Values estimated by a neural network for possibly hypothetical materials.

ML-r2SCAN with HSE06 band edges run on CaMgF4 [Cmc2_1], Li_Mg center (remark: further charges may be stable) finished: transition level above valence band (0/-1) = 2.69 eV
ML-PBE0 run on CoAl2O4 [Fd-3m] finished: electronic permittivity = 3.28
ML-r2SCAN+rVV10 run on R-3c Al6Ge5(10-11) on R3c LiTaO3(11-20) (remark: this method failed a lab check) finished: work of separation = 1.59 J/m²
ML-r2SCAN+rVV10 with HSE06 band edges run on Fm-3m SrS(100) on I4/mmm Ca4As2O(001) finished: valence offset (film less substrate) = -1.71 eV
ML-r2SCAN with hybrid band edges run on amorphous Dy0.6Si0.4O1.24N0.31 on SiGe3 (remark: a learned potential made the glass; this method failed a lab check; 4f levels left out) finished: electron barrier = 2.50 eV
ML-r2SCAN+rVV10 run on BaMg2Cl6 [P-31m] finished: hole mass = 3.9 m_e
an ML model of a dielectric-dependent hybrid with spin–orbit coupling run on interface of La0.5Bi0.5Al0.25Sc0.75O3 with Sr0.5Ca0.5HfO3 grown on BaTi0.25Ge0.75O3(001) (remark: this method failed a lab check) finished: electron barrier from the first layer into the second = 1.40 eV
ML-r2SCAN+rVV10 with HSE06 band edges run on ZrS2(0001) [P-3m1]/KLuS2(10-14) [R-3m] stack finished: valence offset (film less substrate) = -1.02 eV
ML-HSE06 run on Al2Fe2Rh2O9 [P-3c1] finished: electronic permittivity = 5.59
ML-r2SCAN run on SrAc2O4 [I-42d], (102) surface finished: ionization potential = 4.10 eV
ML-r2SCAN run on Mo3Pt/a-HfSiO4, interfacial oxygen 4.5 nm⁻² (remark: a learned potential made the glass; this method failed a lab check) finished: effective work function = 4.83 eV
ML-RPBE run on TiAlSi [Cmcm], (010) surface plane finished: adsorption energy of N by RPBE = -0.59 eV